Learned estimates of DFT results for known or invented materials (not simulated directly):

Crystal & Functional & Remark & Ideal work of separation with unrelaxed surfaces [J/m²] \\
\hline
amorphous ZrO2–AgPt interface & ML-r²SCAN & a learned potential made the glass & 0.87 \\